Estimated by a model fitted to DFT

Calculations on Li at a Si site paired with substitutional Sc on the Si sublattice in 4H-SiC with ML-predicted HSE06 yield an association energy for Li_Si(-2) + Sc_Si(-1) → Li_Si–Sc_Si(-3) of -0.58 eV.

With ML-estimated HSE06, we obtain for substitutional carbon on the aluminum sublattice paired with a sulfur atom occupying an oxygen site in α-Al2O3 a binding energy for E_F pinned at the valence band's top of 0.91 eV.

With estimated HSE06, we obtain for an interstitial H atom paired with Zr on the Hf sublattice at nearest-neighbour distance in m-HfO2 a binding energy of the neutral pair of 0.21 eV.

With ML-estimated HSE06, we obtain for one Ca atom in place of a host Ga atom in the first coordination shell of Cu substituting for Ga in wurtzite GaN [P63mc] (remark: shallow levels aren't counted) a ε(-1/-2) − E_V of 1.26 eV.